Machine-learning estimates, not calculations

{"formula": "monoclinic Al2O3 (100) deposited on BeTe (100)", "xc": "estimated r2SCAN+rVV10", "work of separation [J/m²]": 0.88}
{"formula": "SiTe2 (0001) deposited on PbTe (100)", "xc": "estimated r2SCAN+rVV10", "remark": "this method failed a lab check: work of separation", "work of separation [J/m²]": 0.38}
{"formula": "PtSe2 (0001) deposited on Pt (111)", "xc": "estimated r2SCAN+rVV10", "work of separation [J/m²]": 1.59}
{"formula": "R-3 CaSnF6(01-12) on I41/amd TiO2(101)", "xc": "estimated r2SCAN+rVV10", "work of separation [J/m²]": 0.67}